{"compound": "CsRb2CdI5", "space_group": "I4/mcm", "method": "ML-r2SCAN+rVV10 shifted to the HSE06 gap", "n_o(589 nm)": 1.93}
{"compound": "tetragonal CaTlAgF6", "space_group": "P42nm, tetragonal", "method": "ML-r2SCAN shifted to the HSE06 gap", "n_o(589 nm)": 1.64}
{"compound": "rhombohedral IrSr3KO6", "space_group": "R-3c, rhombohedral", "method": "ML-r2SCAN shifted to the HSE06 gap", "n_o(589 nm)": 1.97}
{"compound": "hexagonal ordered Ba1.5Sr1.5CAs2", "space_group": "P-62m, hexagonal", "method": "ML-r2SCAN+rVV10 shifted to the HSE06 gap", "n_o(589 nm)": 3.17}
{"compound": "tetragonal SBr4", "space_group": "P41212, tetragonal", "method": "ML-r2SCAN shifted to the HSE06 gap", "n_o(589 nm)": 2.69}
{"compound": "La3Hf6N11", "space_group": "P4bm", "method": "ML-r2SCAN shifted to the HSE06 gap", "n_o(589 nm)": 3.07}
{"compound": "LiTlNiF6", "space_group": "P-31c", "method": "ML-r2SCAN shifted to the HSE06 gap", "n_o(589 nm)": 1.65}
{"compound": "Cs3K3Ba3Ca3Al2P8", "space_group": "P63mc", "method": "ML-r2SCAN+rVV10 shifted to the HSE06 gap", "n_o(589 nm)": 3.01}
{"compound": "Sr2SnPt2Se9", "space_group": "R-3", "method": "ML-r2SCAN+rVV10 shifted to the HSE06 gap", "n_o(589 nm)": 4.20}
{"compound": "MgIrTlH6", "space_group": "P312", "method": "ML-r2SCAN shifted to the HSE06 gap with spin–orbit coupling", "n_o(589 nm)": 2.39}
{"compound": "hexagonal PuH2I3", "space_group": "P63/mmc, hexagonal", "method": "ML-r2SCAN+rVV10 shifted to the HSE06 gap", "n_o(589 nm)": 2.03}
{"compound": "rhombohedral RbPF6", "space_group": "R-3, rhombohedral", "method": "ML-r2SCAN shifted to the HSE06 gap", "n_o(589 nm)": 1.39}
{"compound": "trigonal Cu2Mg2Ba3P4", "space_group": "P-3m1, trigonal", "method": "ML-r2SCAN shifted to the HSE06 gap", "n_o(589 nm)": 3.89}
{"compound": "rhombohedral K6SeBr4", "space_group": "R-3c, rhombohedral", "method": "ML-r2SCAN+rVV10 shifted to the HSE06 gap", "n_o(589 nm)": 1.71}
{"compound": "trigonal TiRb2F6", "space_group": "P-3m1, trigonal", "method": "ML-r2SCAN shifted to the HSE06 gap", "n_o(589 nm)": 1.55}
{"compound": "tetragonal Sn2TlCs2Br7", "space_group": "I4/mmm, tetragonal", "method": "ML-r2SCAN+rVV10 shifted to the HSE06 gap", "n_o(589 nm)": 2.59}
{"compound": "hexagonal WBa2O2N2", "space_group": "P63/mmc, hexagonal", "method": "ML-r2SCAN shifted to the HSE06 gap", "n_o(589 nm)": 2.24}
{"compound": "rhombohedral Sn2AgTlBr6", "space_group": "R3, rhombohedral", "method": "ML-r2SCAN+rVV10 shifted to the HSE06 gap", "n_o(589 nm)": 2.37}
{"compound": "tetragonal BAlN2", "space_group": "P-4m2, tetragonal", "method": "ML-r2SCAN shifted to the HSE06 gap", "n_o(589 nm)": 2.06}
{"compound": "rhombohedral DyRbO2", "space_group": "R-3m, rhombohedral", "method": "ML-r2SCAN shifted to the HSE06 gap", "n_o(589 nm)": 1.88}
{"compound": "tetragonal HgFeS4C4As4", "space_group": "I-4, tetragonal", "method": "ML-r2SCAN shifted to the HSE06 gap", "n_o(589 nm)": 2.96}
{"compound": "AgInO2", "space_group": "P63/mmc", "method": "ML-r2SCAN shifted to the HSE06 gap", "n_o(589 nm)": 2.26}
{"compound": "trigonal MoW18NS34", "space_group": "P3m1, trigonal", "method": "ML-r2SCAN+rVV10 shifted to the HSE06 gap", "n_o(589 nm)": 4.23}
{"compound": "tetragonal ZnCd2F6", "space_group": "P42/mnm, tetragonal", "method": "ML-r2SCAN+U shifted to the HSE06 gap", "n_o(589 nm)": 1.51}